Properties predicted by machine learning (not first-principles results).

At the ML-r²SCAN level, the potassium lithium gallium phosphide K2LiGaP2 in Ibam shows an ε(0) of 10.8.
At the ML-r²SCAN level, an isolated Pt solute atom in omega-Hf shows an E_sol relative to the pure solute element of -1.02 eV.
According to ML-r²SCAN+rVV10, a neutral Te monovacancy in CuSiAsTe in C2 (Te-rich conditions) has an E_form of 2.23 eV.
At the ML-HSE06+SOC level, a Si1−xGex (x = 0.1875)/Si1−xGex (x = 0.40625) heterostructure, pseudomorphic on Si0.8125Ge0.1875(110) (remark: this method failed a lab check) shows a conduction band offset (Si0.59375Ge0.40625 relative to Si0.8125Ge0.1875) of 0.08 eV.
According to ML-r²SCAN, amorphous Ta42Sc36Al22 oxide (remark: a learned potential made the glass) has an E_form of -3.19 eV/atom.
According to an ML model of a dielectric-dependent hybrid+SOC, a strontium stannate/lead hafnate heterostructure, pseudomorphic on LaScO3(001) (remark: this method failed a lab check) has a valence band offset (SrSnO3 relative to PbHfO3) of -1.42 eV.
According to ML-r²SCAN, the (1 0 0) facet of magnesium rhodium oxide MgRh2O4 in Fd-3m has an E_vac − E_VBM of 4.36 eV.
At the ML-r²SCAN level, the molybdenum chromium arsenide MoCrAs4 in Cm shows a compression modulus of 109 GPa.
At the ML-r²SCAN+rVV10 level, amorphous Sb37S48Se15 (remark: a learned potential made the glass) shows a density of 4.29 g/cm³.
At the ML-r²SCAN+rVV10 with HSE06 band edges level, F-43m NbRuSb(110) on Ibam SiS2(010) shows a valence band offset (NbRuSb relative to SiS2) of 2.17 eV.
According to ML-r²SCAN with HSE06 band edges, antisite Cs on the Br sublattice in Cs6I2Br2O in Amm2 (growth conditions most conducive to defect formation) (remark: further charges may be stable) has a formation energy ΔEf with the Fermi level at the center of the bandgap of 0.86 eV.
According to an ML model of the study of adsorption in HSE06+D4 (starting from r²SCAN's structures), the (11-21) surface of HoYIn in P-62m has a F* adsorption energy ΔE_ads (hybrid DFT, HSE06+D4) of -3.47 eV.
At the ML-r²SCAN with HSE06 band edges level, the scandium trialuminide/boron phosphide (001) interface (remark: this method failed a lab check) shows an electron injection barrier of 0.84 eV.
According to an ML model of a dielectric-dependent hybrid+SOC, a CaxPb1−xSnO3 (x = 0.5)/BaxCa1−xTiO3 (x = 0.5) heterostructure, pseudomorphic on SrHfO3(001) (remark: this method failed a lab check) has a valence band offset (Ca0.5Pb0.5SnO3 relative to Ba0.5Ca0.5TiO3) of 0.28 eV.
At the ML-r²SCAN level, Sc6P8Pt7Rh7 in Pmn2_1 shows a ρ(300 K) of 120 micro-ohm cm.
According to ML-HSE, the francium zirconium bromide Fr2ZrBr6 in Fm-3m has an estimated band gap of 3.95 eV.
According to ML-r²SCAN, manganese on an alumina substrate (remark: a learned potential made the glass; this method failed a lab check) has an effective gate work function φm,eff of 4.24 eV.
According to ML-r²SCAN+rVV10, rhodium (001) in contact with zinc metatitanate (0001) (remark: this method failed a lab check) has a W_sep of 1.43 J/m^2.
According to ML-r²SCAN+rVV10, Ca5P8 in P2/c has an isotopically pure average lattice thermal conductivity at 300 K (r2SCAN, BTE) of 4.3 W/mK.
At the ML-r²SCAN+rVV10 with HSE06 band edges level, CuPd (110) in contact with calcium tungstate (112) shows an electron injection barrier of 1.68 eV.
At the ML-r²SCAN+rVV10 level, amorphous Ge0.38Sb0.26Te0.22Se0.14 (remark: a learned potential made the glass) shows a Young's modulus E of 32.3 GPa.
According to ML-r²SCAN, Mg2Pt3Al in Cmmm has a formation energy of -0.99 eV/atom.
At the ML-r²SCAN level, largely disordered AgAl on a zirconia substrate, interfacial oxygen 7 nm⁻² (remark: a learned potential made the glass) shows an unrelaxed work of separation of 4.21 J/m^2.
At the ML-r²SCAN+rVV10 level, SeAs in bilayer form (remark: this method failed a lab check) shows a work of separation W_sep of 0.299 J/m^2.
At the ML-r²SCAN+D3 level, amorphous Ga0.22Si0.2Te0.12S0.46 (remark: a learned potential made the glass) shows an E_form of -0.52 eV/atom.
At the ML model of a dielectric-dependent hybrid+SOC level, a BaxSr1−xHfO3 (x = 0.5)/SrTixGe1−xO3 (x = 0.75) heterostructure, pseudomorphic on SrZrO3(001) (remark: this method failed a lab check) shows a valence band offset (Ba0.5Sr0.5HfO3 relative to SrTi0.75Ge0.25O3) of -0.82 eV.
At the ML-r²SCAN with HSE06 band edges level, an interstitial Li atom in calcium bismuth nitride Ca3BiN in Pm-3m (growth conditions most conducive to defect formation) (remark: further charges may be stable) shows a formation energy ΔEf with the Fermi level at the center of the bandgap of 1.04 eV.
According to ML-r²SCAN, RaBi4Si3O13 in P63 has an electron effective mass of 2.03 m_e.
According to ML-r²SCAN, the Al–Ti antisite pair in Ti8Al2Ir intermetallic in C2/m (charge: 0) has a site-exchange energy for two neighboring atoms of 0.24 eV.
According to ML-r²SCAN+rVV10, amorphous S72P28 oxynitride with 19% N (remark: a learned potential made the glass) has an E_form of -1.63 eV/atom.
According to ML-HSE, Nb2O5 in P4/nmm has an estimated band gap of 3.04 eV.
According to ML-r²SCAN with HSE06's shift, amorphous La0.58B0.42O1.5 (remark: a learned potential made the glass; this method failed a lab check) has an estimated Tauc bandgap Eg of 5.83 eV.